Estimates for ideal, clean interfaces

Pm-3n Mo3Ge(111) on R-3m Bi2Se3(0001) by surrogate r2SCAN+rVV10 (remark: this method failed a lab check: work of separation) -> ideal work of separation (W_sep) 2.34 J m⁻²
Fm-3m Al(111) on P63/mmc ZrNi3(0001) by surrogate r2SCAN+rVV10 -> ideal work of separation (W_sep) 3.57 J m⁻²
Cmcm ZrSi2(010) on Fd-3m YIr2(100) by surrogate r2SCAN+rVV10 -> ideal work of separation (W_sep) 5 J m⁻²
interface between Pd(001) and rhenium trioxide-structured ReO3(110) by surrogate r2SCAN+rVV10 (remark: this method has passed no lab check, and failed one on pairs that react) -> separation work 0.9 J m⁻²
P-62m TaN(10-10) deposited on P6_3/mcm Ta5N6(0001) by surrogate r2SCAN+rVV10 -> ideal work of separation (W_sep) 3.56 J m⁻²
Pn-3m Ag2O(100) deposited on Ibam Ba2ZnAs2(010) by surrogate r2SCAN+rVV10 -> ideal work of separation (W_sep) 2.02 J m⁻²
Pm-3m YZn(100) deposited on P6_3/mmc MnAs(10-10) by surrogate r2SCAN+rVV10 -> ideal work of separation (W_sep) 2.53 J m⁻²
Cmcm ScSi(010) on Pm-3m YMg(110) by surrogate r2SCAN+rVV10 -> ideal work of separation (W_sep) 1.8 J m⁻²